Neural-network predictions for known or invented materials:

[ML-DFT (r2SCAN)] face-centered cubic Mg, (110) surface: WF = 3.71 eV
[ML-HSE06 with spin–orbit coupling] junction between In0.75Ga0.25As and In0.75Al0.25As (substrate: AlP0.3125Sb0.6875(001)) (remark: this method failed a lab check): barrier height for holes going from In0.75Ga0.25As to In0.75Al0.25As = 0.13 eV
[ML-r2SCAN+D3] amorphous Ge29Si4Se67 (remark: a learned potential made the glass): predicted Eg excluding tail states = 1.70 eV
[ML-DFT (r2SCAN)] CsPd4 [I4/mmm]: predicted bandgap = 0.00 eV
[ML-DFT (r2SCAN)] Ba3Pt2O7 [Cc]: B0 = 89 GPa
[ML-DFT (r2SCAN)] MgSe [F-43m]: high-frequency dielectric constant ε∞ (r2SCAN) = 4.20
[ML-r2SCAN+rVV10 with HSE06 band edges] bcc W(110) deposited on hexagonal CdS(11-20) (remark: this method failed a lab check): Schottky barrier Φn = -0.17 eV
[ML-r2SCAN+U] Sr3Al2O6 [R32]: B0 = 92 GPa
[ML-DFT (r2SCAN)] HfMnPtO5 [P21]: hole effective mass = 6.2 mₑ
[ML-HSE06 with spin–orbit coupling] junction between In0.1875Al0.6875Ga0.125As and In0.125Al0.875As0.375P0.625 (substrate: GaAs(001)) (remark: this method failed a lab check): barrier height for electrons going from In0.1875Al0.6875Ga0.125As to In0.125Al0.875As0.375P0.625 = -0.29 eV
[ML-r2SCAN+rVV10 with HSE06 band edges] monolayer ZrS2 on VTe2 (remark: this method failed a lab check): Schottky barrier Φn = 0.27 eV
[ML-r2SCAN+rVV10 with HSE06 band edges] SrO(110) (rock salt type)–In(101) interface: Schottky barrier Φn = 1.22 eV
[ML-hybrid DFT (HSE06)] Ba21Sr7Ca2Cd6O36 [P2/m]: predicted bandgap = 3.22 eV
[ML-r2SCAN+U] Sr4Nb3VO12 [Im-3m]: shear elastic modulus = 96 GPa
[ML-r2SCAN+rVV10 with HSE06 band edges] Ta2Se–1L SnS interface (remark: this method failed a lab check): Schottky barrier Φn = 0.86 eV
[ML-hybrid DFT (HSE06)] SrC4O4 [I4/mcm], (100) surface, from the bulk band edges: ionisation energy = 6.49 eV
[ML-DFT (r2SCAN)] Ba4Sc2Hf2O11 [P4/mmm]: predicted bandgap = 2.73 eV
[ML-hybrid DFT (HSE06)] NbSe3 [Cmcm]: predicted bandgap = 0.00 eV
[ML-r2SCAN+rVV10] ZrSiS–1L PbI2 interface: work of separation without relaxation = 0.23 J m-2
[ML-DFT (r2SCAN)] YZr5TaO7 [P-31m], (21-31) surface: surface energy σ = 1.59 J m-2
[ML-DFT (r2SCAN)] CaDyYSF7 [P321]: shear elastic modulus = 35.7 GPa
[ML-r2SCAN+rVV10] film of cubic LiCl(100) on chalcopyrite AgAlTe2(103), coincidence cell 4 (remark: this method failed a lab check): ideal work of separation = 0.14 J m-2
[ML-r2SCAN+rVV10] RbLaS2 [R-3m]: hole effective mass = 1.57 mₑ
[ML-DFT (r2SCAN)] Y2Np3Sc6ZnGeO24 [C2] (remark: without LO-TO splitting): ω_max(Γ) = 757 cm-1